To the reader: each result here is what a machine-learned model estimates the named functional would give, not a calculation or measurement. Some random noise has been added.

System: the interface between W(110) and TaN-ended Ta2N(10-11) containing 0.80 ML of O (remark: this method has passed no lab check, and failed one on pairs that react); functional: estimated r2SCAN+rVV10; interfacial work of separation (both surfaces relaxed, impurity retained by the one that binds it more strongly): 2.3 J m-2.
When an overlayer of TiN(001) on C49-type TiSi2(111) with 0.43 ML of O at the buried interface (remark: not checked against measurements) is treated with estimated DFT (r2SCAN), the work of separation (relaxed separated slabs minus the joined interface, per unit area, with the impurity on its preferred side) is about 0.22 J m-2.
The estimated DFT (r2SCAN) result for the interfacial segregation energy of the CaGe/Si(001) heterointerface hosting interstitial B (remark: an idealized interface) is -2.8 eV.
In the estimated hybrid DFT (HSE06) description of a carbon interstitial defect paired with a zirconium interstitial defect in GaP, the binding energy (positive if they attract) (between neutral defects) is 2.7 eV.
The segregation energy per dopant atom that estimated DFT (r2SCAN) assigns to the C_Si substitutional defect sitting between the VPt3 film and the SiGe(001) surface (remark: an idealized interface) is 0.0 eV.
What does estimated hybrid DFT (HSE06) give for the E$_{bind}$ (neutral pair from neutral constituents, isolated defects minus complex) of the Si vacancy next to a Hf substitutional on Si in sinoite (disilicon dinitride oxide)? 3.6 eV.
As for the vanadium interstitial at the buried interface of Ru-covered Si(110) (remark: an idealized interface), the segregation energy with estimated DFT (r2SCAN) comes out at -1.7 eV.
The estimated DFT (r2SCAN) relaxed work of separation (cost per unit area of detaching the film, with the impurity on the more favourable face) for Al-ended Ti2AlN(0001) covered first with a sheet density of 4.0e14 Zr atoms per cm² and then with Cu3Au(111) (remark: not checked against measurements) is 2.5 J m-2.
Modelling Cu(001) deposited over 8.7e14 atoms/cm² of B on MgB2(10-11) (remark: this method has passed no lab check, and failed one on pairs that react) with estimated r2SCAN+rVV10, one finds that the work of separation after relaxation is about 2.84 J m-2.
